Surrogate-model predictions

Compound  Theory  Remark  Ideal work of separation [J/m2]
PtSe$_2$ (0001) on a SnO$_2$ (110) substrate  ML-estimated r2SCAN+rVV10  this method failed a lab check: work of separation  0.42
BaNbO$_3$ (100) on a Nb$_2$Se$_9$ (001) substrate  ML-estimated r2SCAN+rVV10  this method failed a lab check: work of separation  1.16
BaNb$_7$O$_9$ (001) on a Pt (111) substrate  ML-estimated r2SCAN+rVV10  -  2.31
AlTaO$_4$ (010) on an AlSb (110) substrate  ML-estimated r2SCAN+rVV10  -  0.47